## Al₃NO₃ (R3̄m, rhombohedral), gadolinium atom occupying an aluminum lattice site, in the growth that favours it most
ML-r²SCAN with HSE06 band edges results
remark: further charges may be stable
defect formation energy E^f for a mid-gap Fermi level: 2.2 eV

## BeCdMgSe₄Zn (P1̄, triclinic), cadmium vacancy, in the growth that favours it most
ML-r²SCAN+rVV10 with HSE06 band edges results
remark: further charges may be stable
defect formation energy E^f for a mid-gap Fermi level: 1.2 eV